Values estimated by a neural network:

rhombohedral LiPb(10-11)/wurtz-stannite Cu2HgSiS4(010) junction by ML-r2SCAN+rVV10 -> interface dipole -1.56 eV
P42/mnm TiO2(100) on R-3c Fe2O3(01-12) by ML-r2SCAN+rVV10 -> interface dipole 1.06 eV
P4/nmm ZrSiSe(001) on Pnnm OsAs2(010) by ML-r2SCAN+rVV10 -> interface dipole 0.00 eV
hexagonal WC(10-10)/δ-UO3(100) junction by ML-r2SCAN+rVV10 -> interface dipole -0.08 eV
rhombohedral Sb(0001)/orthorhombic TaVO5(100) junction by ML-r2SCAN+rVV10 -> interface dipole -1.70 eV
I4/mmm Rb2HgO2(101) on C2/c Bi2Se3O10(110), fit 2 by ML-r2SCAN+rVV10 -> interface dipole -2.40 eV
tetragonal SnO2(110)/trigonal HfSe2(0001) junction by ML-r2SCAN+rVV10 -> interface dipole 0.48 eV
post-perovskite CaPtO3(011)/trigonal BiPO4(10-10) junction by ML-r2SCAN+rVV10 -> interface dipole -0.75 eV
cubic Rb2S(111)/tetragonal InGaP2(100) [zincblende (110)] junction by ML-r2SCAN+rVV10 -> interface dipole -1.80 eV
rhombohedral Bi2Te3(0001)/cubic Ge(100) junction, coincidence cell 4 by ML-r2SCAN+rVV10 -> interface dipole 0.01 eV
rhombohedral B(01-12)/tetragonal Ga2AsP(001) [zincblende (100)] junction by ML-r2SCAN+rVV10 -> interface dipole 0.53 eV
cubic MgSe(100)/rhombohedral TlBiTe2(10-14) junction by ML-r2SCAN+rVV10 -> interface dipole -0.06 eV
F-43m ZnS(110) on I-42d AgGaTe2(110) by ML-r2SCAN+rVV10 -> interface dipole 0.22 eV
fcc Pb(111)/hexagonal MoSe2(0001) junction by ML-r2SCAN+rVV10 -> interface dipole -0.58 eV
tetragonal MgF2(100)/cubic BAs(110) junction by ML-r2SCAN+rVV10 -> interface dipole -0.42 eV
cubic ZrRh3(110)/trigonal HfS2(0001) junction by ML-r2SCAN+rVV10 -> interface dipole -0.90 eV
orthorhombic Y3Ge4(001)/tetragonal BaS3(001) junction by ML-r2SCAN+rVV10 -> interface dipole -1.66 eV
P-3m1 CaZn2P2(0001) on F-43m BP(111)B by ML-r2SCAN+rVV10 -> interface dipole -1.15 eV
hexagonal K3P(10-10)/trigonal Ge2As2Te5(0001) junction by ML-r2SCAN+rVV10 -> interface dipole -2.29 eV
trigonal La2O3(01-11)/tetragonal CuInS2(110) junction by ML-r2SCAN+rVV10 -> interface dipole -1.57 eV
P41212 TeO2(101) on P63/mmc InGaO3(10-12) by ML-r2SCAN+rVV10 -> interface dipole -1.01 eV
tetragonal NbAs(103)/cubic BaSnO3(100) junction by ML-r2SCAN+rVV10 -> interface dipole 0.85 eV
I4/mmm CsAuCl3(001) on P63mc GaN(10-10) by ML-r2SCAN+rVV10 -> interface dipole -1.35 eV
triclinic CaGe2O5(010)/cubic CdS(110) junction by ML-r2SCAN+rVV10 -> interface dipole -0.23 eV
orthorhombic GaO2H(100)/hexagonal WSe2(0001) junction by ML-r2SCAN+rVV10 -> interface dipole 0.03 eV
monoclinic MgV2O6(001)/hexagonal SrCuAs(10-10) junction by ML-r2SCAN+rVV10 -> interface dipole 0.75 eV
fcc Cu(100)/orthorhombic GeSe(100) junction by ML-r2SCAN+rVV10 -> interface dipole 0.47 eV
hexagonal Tc(0001)/orthorhombic GeS(100) junction, coincidence cell 3 by ML-r2SCAN+rVV10 -> interface dipole 0.78 eV
cubic NaCl(110)/zinc-blende AlSb(110) junction by ML-r2SCAN+rVV10 -> interface dipole -1.90 eV
cubic LaSe(100)/orthorhombic AlInN2(100) [wurtzite (11-20)] junction by ML-r2SCAN+rVV10 -> interface dipole -1.65 eV
P63/mmc Cr2AlC(0001) on Ia-3 Sc2O3(110) by ML-r2SCAN+rVV10 -> interface dipole 2.45 eV
Pnma CoB(001) on I4/mcm TlInSe2(110) by ML-r2SCAN+rVV10 -> interface dipole 1.28 eV